Estimates, from a fitted model

Columns: ML-estimated Debye temperature θ_D [K]; ML-estimated volume per atom V₀ [Å³]; ML-estimated maximum zone-centre phonon frequency [cm⁻¹]; ML-estimated bulk modulus [GPa]; ML-estimated enthalpy of formation [eV atom⁻¹]
YTi2Cu2Bi2O4 | 247, 15.66, 570, 90, -1.88
CaGdNiN4 | 394, 12.96, 1039, 108, -0.71
LaBiTeSeS | 184, 29.5, 246, 44.0, -1.23
LaCrSi3 | 366, 17.47, 426, 99, -0.54
ZnTiRu2P2 | 397, 13.97, 426, 184, -0.77
LaIn4Si2Rh | 256, 21.8, 320, 87, -0.52
N0.1515Al0.8585Co0.495Ni0.495 | 493, 11.71, 568, 180, -0.55
Tb0.9Dy0.1 | 167, 31.7, 131, 39.5, -0.08
YBGa | 448, 16.60, 565, 107, -0.69
Mo5PAl2 | 441, 14.48, 488, 229, -0.34
Cs3.9K0.1Au6S5 | 95.4, 31.7, 375, 15.2, -0.70
TbRhCd | 213, 20.7, 189, 95, -0.63
Sr3ZnPdS6 | 291, 22.9, 378, 58, -1.59
Ca3I4Cl2 | 154, 36.6, 232, 15.4, -2.15
ScH7N2O2 | 433, 9.23, 3448, 25.1, -1.07
VNi2Ge2 | 334, 13.17, 333, 150, -0.31
HgNi2Sb2Ti | 284, 18.60, 263, 105, -0.44
CuGe2Hf | 346, 16.24, 247, 131, -0.46
cubic K0.9Mn0.1Bi2 [No. 227] | 123, 35.1, 139, 29.1, -0.31
trigonal Mn7Co2 [No. 164] | 440, 12.44, 293, 121, -0.12
RbSb2Fe2 | 196, 25.4, 253, 34.9, -0.21
Cu0.1Fe0.9Pd | 337, 13.63, 254, 172, -0.13
SmTi | 214, 25.2, 185, 53, -0.01
Sn0.28Ti0.72O2 | 688, 10.82, 820, 205, -2.89
Zr2Ni0.2Fe0.8 | 249, 18.94, 222, 105, -0.22
Sr2CuAs4WS16 | 221, 24.0, 487, 25.3, -0.55
RhS12 | 211, 24.1, 551, 13.1, -0.12
Sr2CuTe0.47W0.53O6 | 392, 12.49, 825, 132, -2.35
TbGe2Cu9 | 334, 13.54, 270, 121, -0.20
Sr5Ag3Bi4 | 175, 31.7, 145, 38.9, -0.77
Na3Yb3Pr2W6O27 | 373, 12.75, 915, 121, -2.88
Cd0.79Mg0.21 | 188, 21.5, 173, 46.7, -0.03